Machine-learning estimates (not simulated directly):

When cobalt substituting for oxygen in AlGaO(NiO3) in No. 37 is calculated with ML-DD-RSH-CAM (remark: further charges may be stable), the charge-state transition level (0/1−) under the CBM is 1.80 eV. When an oxygen vacancy in Ga2ZrO5 in No. 63 is calculated with ML-DFT-HSE06 (remark: further charges may be stable), the charge-state transition level (0/1−) under the CBM is 0.55 eV. We ran ML-DFT-HSE06 on antimony substituting for silicon in X1-Y2SiO5 (remark: further charges may be stable) and found that its charge-state transition level (0/1−) under the CBM is 3.04 eV. When interstitial hydrogen in CsSeCN in No. 62 is calculated with ML-r²SCAN+rVV10 with HSE06 band edges (remark: further charges may be stable), the charge-state transition level (0/1−) under the CBM is 2.55 eV. When a nitrogen-on-indium antisite defect in cubic InN is calculated with ML-r²SCAN with HSE06 band edges (remark: further charges may be stable), the charge-state transition level (0/1−) under the CBM is 0.01 eV. We ran ML-r²SCAN with HSE06 band edges on lithium substituting for strontium in Sr3(AsO4)2 in No. 14 (remark: further charges may be stable) and found that its charge-state transition level (0/1−) under the CBM is 4.63 eV. We ran ML-r²SCAN+rVV10 with HSE06 band edges on magnesium substituting for thallium in LiTlTe2 in No. 122 (remark: further charges may be stable) and found that its charge-state transition level (0/1−) under the CBM is 1.30 eV. When Mg on Ga's site in GaN in P63mc is calculated with ML-r²SCAN with HSE06 band edges (remark: further charges may be stable), the charge-state transition level (0/1−) under the CBM is 3.03 eV. When a copper vacancy in Cu2HgGa2Te5 in No. 8 is calculated with ML-DFT-HSE06 (remark: further charges may be stable), the charge-state transition level (0/1−) under the CBM is 0.63 eV. When interstitial As in Ga8PAs7 in F-43m is calculated with ML-DFT-HSE06 (remark: further charges may be stable), the charge-state transition level (0/1−) under the CBM is 0.53 eV. When lead substituting for bismuth in BiF5 in No. 87 is calculated with ML-DD-RSH-CAM (remark: further charges may be stable), the charge-state transition level (0/1−) under the CBM is 2.21 eV. We ran ML-DFT-HSE06 on Sb vacancy in Mg2ScSbN4 in Pmn21 (remark: further charges may be stable) and found that its charge-state transition level (0/1−) under the CBM is 0.63 eV. When a silver vacancy in Ag3PaS4 in No. 215 is calculated with ML-r²SCAN+rVV10 with HSE06 band edges (remark: further charges may be stable), the charge-state transition level (0/1−) under the CBM is 1.88 eV. We ran ML-DFT-HSE06 on magnesium substituting for thallium in In7TlP8 in No. 216 (remark: further charges may be stable) and found that its charge-state transition level (0/1−) under the CBM is 1.04 eV. We ran ML-DFT-HSE06 on niobium substituting for hafnium in HfS2 in No. 166 (remark: further charges may be stable) and found that its charge-state transition level (0/1−) under the CBM is 0.28 eV. When fluorine substituting for sulfur in SiS2 in No. 14 is calculated with ML-r²SCAN+rVV10 with HSE06 band edges (remark: further charges may be stable), the charge-state transition level (0/1−) under the CBM is 1.23 eV.